# Values estimated by a neural network (not simulated directly)

ML-DFT-r2SCAN run on amorphous Co74Hf14Ta12 (remark: a learned potential made the glass) finished: density = 11.56 g/cm³
ML-r²SCAN+rVV10 run on PbWO4(101) (scheelite structure)–CuAu(101) interface (remark: this method failed a lab check) finished: work of separation = 0.57 J/m²
ML-DFT-HSE06 run on amorphous Te0.52S0.29As0.11Ge0.08 (remark: a learned potential made the glass) finished: estimated gap without tail states = 1.58 eV
an ML model of a dielectric-dependent hybrid with spin–orbit coupling run on β-Al1.25Ga0.75O3/β-Ga2O3 on β-Ga2O3(001) (remark: this method failed a lab check) finished: hole barrier from the first layer into the second = -0.18 eV